Sc4In10Ag7Rh in Immm was studied in ML-r2SCAN, where its plasmonic figure of merit −ε′/ε″ at 633 nm equals 0.2. Pr3Al24InAu6S12 in Immm, No. 71 was studied in ML-r2SCAN, where its plasmonic figure of merit −ε′/ε″ at 633 nm equals 0.0. Y4Ir3Ag in R-3m was studied in ML-r2SCAN, where its plasmonic figure of merit −ε′/ε″ at 633 nm equals 0.5. Pt2GaTi9N12 in P-3m1, No. 164 was studied in ML-r2SCAN, where its plasmonic figure of merit −ε′/ε″ at 633 nm equals 0.6. Within ML-r2SCAN, Ir3InB2 in Pmma, No. 51 is found to have a plasmonic figure of merit −ε′/ε″ at 633 nm of 0.0. Within ML-r2SCAN, Ca2RhAg3Sb4 in P-4m2, No. 115 is found to have a plasmonic figure of merit −ε′/ε″ at 633 nm of 0.2. Within ML-r2SCAN, Sr2Al4Ge3Sb in I4mm, No. 107 is found to have a plasmonic figure of merit −ε′/ε″ at 633 nm of 0.0. Within ML-r2SCAN, Sc7O2N5 in Immm is found to have a plasmonic figure of merit −ε′/ε″ at 633 nm of 0.3. Sr5Ag45Pd6Pt9 in Ama2, No. 40 was studied in ML-r2SCAN, where its plasmonic figure of merit −ε′/ε″ at 633 nm equals 0.7. Within ML-r2SCAN, SrNi2SnSb in P4/nmm, No. 129 is found to have a plasmonic figure of merit −ε′/ε″ at 633 nm of 0.4. ScBa4Al8 in I4/mmm, No. 139 was studied in ML-r2SCAN, where its plasmonic figure of merit −ε′/ε″ at 633 nm equals 0.1. Sr3Cu4Si2 in C2/m, No. 12 was studied in ML-r2SCAN, where its plasmonic figure of merit −ε′/ε″ at 633 nm equals 0.4. Within ML-r2SCAN, Ca2Ga16Ag2Pt3Au in R-3m, No. 166 is found to have a plasmonic figure of merit −ε′/ε″ at 633 nm of 0.3. Pd2Zn3 in P63/mmc, No. 194 was studied in ML-r2SCAN, where its plasmonic figure of merit −ε′/ε″ at 633 nm equals 1.0. Nb3Fe2Ni6Pd in Pmmn was studied in ML-r2SCAN, where its plasmonic figure of merit −ε′/ε″ at 633 nm equals 0.0. CaZr9Pd3 in C2/m, No. 12 was studied in ML-r2SCAN, where its plasmonic figure of merit −ε′/ε″ at 633 nm equals 0.2. Within ML-r2SCAN, Ca8Mg2FePt in P422, No. 89 is found to have a plasmonic figure of merit −ε′/ε″ at 633 nm of 1.3. Within ML-r2SCAN, SrRhZn4 in Pmma, No. 51 is found to have a plasmonic figure of merit −ε′/ε″ at 633 nm of 0.8. Within ML-r2SCAN, TiMn9Al2CN4 in P4mm, No. 99 is found to have a plasmonic figure of merit −ε′/ε″ at 633 nm of 0.0. Within ML-r2SCAN, GaMgPd in P-62m, No. 189 is found to have a plasmonic figure of merit −ε′/ε″ at 633 nm of 1.0. Y2PdAu3Ga4 in P-4m2, No. 115 was studied in ML-r2SCAN, where its plasmonic figure of merit −ε′/ε″ at 633 nm equals 0.5. Zn3Co2Ge2IrPd3 in P31m, No. 157 was studied in ML-r2SCAN, where its plasmonic figure of merit −ε′/ε″ at 633 nm equals 0.2. Within ML-r2SCAN, V2W2Ru5 in P-1, No. 2 is found to have a plasmonic figure of merit −ε′/ε″ at 633 nm of 0.0. Within ML-r2SCAN, Sr6Ir5Sb in Immm, No. 71 is found to have a plasmonic figure of merit −ε′/ε″ at 633 nm of 0.4. Within ML-r2SCAN, Ba4Sr5Ca2 in C2/m, No. 12 is found to have a plasmonic figure of merit −ε′/ε″ at 633 nm of 1.1. Mg6AgLu in P-4c2, No. 116 was studied in ML-r2SCAN, where its plasmonic figure of merit −ε′/ε″ at 633 nm equals 1.1. RuRh4Pt7 in P-3m1, No. 164 was studied in ML-r2SCAN, where its plasmonic figure of merit −ε′/ε″ at 633 nm equals 1.2. Fe4Co2Ni21Ge12Pd12 in Cm, No. 8 was studied in ML-r2SCAN, where its plasmonic figure of merit −ε′/ε″ at 633 nm equals 0.2. Within ML-r2SCAN, Nb2Cu2CN4 in I41/amd, No. 141 is found to have a plasmonic figure of merit −ε′/ε″ at 633 nm of 0.0. Ba6Al5Zn3Ni9Pt4 in Imm2, No. 44 was studied in ML-r2SCAN, where its plasmonic figure of merit −ε′/ε″ at 633 nm equals 0.3. La4MgZn2Si6Pt9 in P63/mmc, No. 194 was studied in ML-r2SCAN, where its plasmonic figure of merit −ε′/ε″ at 633 nm equals 0.1. Within ML-r2SCAN, Zn4Cu3Ge in P4/mmm is found to have a plasmonic figure of merit −ε′/ε″ at 633 nm of 1.2.